LiYMgBN3 in P3m1, interstitial N by ML-r2SCAN+rVV10 with HSE06 band edges (remark: further charges may be stable) → ε(+/0) − E_v 0.86 eV
Al0.9375Ga0.0625As/In0.3125Al0.6875P on GaAs(110) by ML-HSE06 with spin–orbit coupling (remark: this method failed a lab check) → conduction band offset (In₀.₃₁₂₅Al₀.₆₈₇₅P relative to Al₀.₉₃₇₅Ga₀.₀₆₂₅As) -0.09 eV
HfNbMo₄ in Cmmm by ML-DFT (PBEsol) → E_f -0.10 eV atom⁻¹
SrGaAlS₄ in P4/nbm, F_S center by ML-HSE06 hybrid DFT (remark: further charges may be stable) → ε(+/0) − E_v 2.91 eV
Li₅InS₄ in P2₁/m by ML-r2SCANh → E_f -1.33 eV atom⁻¹
FrGdMo₂O₈ in P2/c by ML-HSE06 hybrid DFT → estimated electronic band gap 4.93 eV
RbLiThS₃ in Cmcm, (011) surface by ML-r2SCAN+rVV10 → surface energy per unit area 0.55 J m-2
(H₃O)LiSeO₄ in Pna2₁, Eu_Li center by ML-r2SCAN with HSE06 band edges (remark: further charges may be stable) → ε(+/0) − E_v 5.56 eV
Ta2GeC in P63/mmc by ML-r2SCAN meta-GGA → plasma energy 4.83 eV
Ca₆Sb₂AsP in P2₁/c, C_Sb center by ML-r2SCAN+rVV10 with HSE06 band edges (remark: further charges may be stable) → ε(+/0) − E_v 0.35 eV
amorphous Sn₀.₇₅Ga₀.₁₄In₀.₁₁Ox by ML-r2SCAN+rVV10 (remark: a learned potential made the glass) → gravimetric density 6.49 g/cm³
amorphous Si₀.₄₆Ti₀.₃₁In₀.₁₅Ga₀.₀₈O₁.₈₉ by ML-r2SCAN with HSE06's shift (remark: a learned potential made the glass; this method failed a lab check) → estimated Tauc gap 4.46 eV